At the ML-r2SCAN meta-GGA level, LaTaNbRu2 [I-4m2] shows a C13 of 116 GPa. According to ML-r2SCAN meta-GGA, cadmium aluminum phosphide (Cd7AlP16) [P1, #1] has a C11 of 97 GPa. At the ML-r2SCAN meta-GGA level, La8Ge2Se3N3 [P2/m, #10] shows a speed of longitudinal sound waves of 4.55 km/s. At the ML-r2SCAN meta-GGA level, LaYAgGe [P-3m1] shows a plasmonic FOM (−Re ε/Im ε) at 633 nm of 0.01. At the ML-r2SCAN+rVV10 level, HgBaS2 [I-42d] shows a vibrational Helmholtz free energy at 1000 K of -492 meV atom⁻¹. According to ML-r2SCAN meta-GGA, LiInGeS4 [Pnma] has an ω_LO,max of 437 cm-1. According to ML-r2SCAN meta-GGA, scandium aluminum rhenium carbide (Sc3AlRe6C7) [Pmma, #51] has a spontaneous magnetization of 0.014 T. At the ML-r2SCAN meta-GGA level, a (1 0 0) slab of PrNi intermetallic [Pnma, #62] shows an isotropic surface stress f (tensile positive) of 1.38 N/m. At the ML-r2SCAN meta-GGA level, Mg2Al4Ga9Co intermetallic [Pbam, #55] shows a reflectivity at 550 nm of 74.1 %. At the ML-r2SCAN meta-GGA level, strontium iridium antimonide (SrIrSb) [C2/m, #12] shows a K/μ of 2.07. At the ML-r2SCAN+rVV10 level, L12 ScRh3(110) covered by monoclinic Ti8Se3(20-1) shows a contact potential difference V_CPD of -0.76 eV. According to ML-r2SCAN meta-GGA, Al3Co2Si25Ni2Ag3 [P4/mmm, #123] has a minimum plasma frequency of 1.69 eV.